compound  symmetry  system  method  remark  result
6H-SiC (000-1)/RhGe interface  -  -  ML-r2SCAN  -  interface energy per unit area 1.41 J/m²
Co3Mg3S2Te4  Ibca, no. 73  -  ML-r2SCAN+rVV10  -  αV/3 at 300 K 7.0 ×10⁻⁶ K⁻¹
β-Al0.5In0.5GaO3/β-Al0.25In0.25Ga1.5O3 on β-Al0.5In0.5GaO3(−201)  -  -  an ML model of a dielectric-dependent hybrid with spin–orbit coupling  this method failed a lab check  hole barrier from β-Al0.5In0.5GaO3 into β-Al0.25In0.25Ga1.5O3 0.22 eV
metallic lithium  P4_132, no. 213  single aluminum impurity atom  ML-r2SCAN  -  solution enthalpy referenced to the pure solute element -0.32 eV
two-layer Nb3RhSe8 slab  -  -  ML-r2SCAN+rVV10  this method failed a lab check  separation energy per unit area 0.356 J/m²
P6/mmm YSi2(10-10) on I-42d CuAlS2(110)  -  -  ML-r2SCAN+rVV10  this method failed a lab check  work of separation per unit area 0.77 J/m²
cerium lithium chloride (CeLi3Cl8)  R-3m, no. 166  -  ML-r2SCAN+rVV10  -  free-carrier plasma frequency 1.07 eV
Nb-Mn-Pd compound NbMn2Pd8  C2/m, no. 12  (20-1) slab  an ML model of the study of adsorption in HSE06+D4 (starting from r2SCAN's structures)  -  ΔE_S* (HSE06+D4) -2.24 eV
interface between Cr (110) and SnO (001)  -  -  ML-r2SCAN+rVV10 with HSE06 band edges  -  Ec − EF at the interface -0.18 eV
amorphous GaSiAsTe (atomic ratio Ga:Si:As:Te = 14:38:19:29)  -  -  an ML model of a learned potential  -  density (d) 4.44 g/cc
AsHgLiS4  I-4, no. 82  -  ML-r2SCAN  without LO-TO splitting  top zone-centre optical mode 429 cm⁻¹
1L-WSi2N4 on a Zn (10-10) electrode  -  -  ML-r2SCAN+rVV10 with HSE06 band edges  this method failed a lab check  Ec − EF at the interface 1.17 eV
Rb3Si19B4  P-43n  -  ML-r2SCAN  -  K0 86 GPa
dysprosium thulium vanadium sulfide (DyTmV18S19)  P1, no. 1  -  ML-r2SCAN  -  effective mass of holes 8.7 m₀
amorphous GeSiAsTeSe (atomic ratio Ge:Si:As:Te:Se = 15:9:15:54:7)  -  -  an ML model of a learned potential  -  density (d) 4.87 g/cc
Cs6Ac2HoV5O20  Pnma  -  ML-r2SCAN  -  static k value 10.8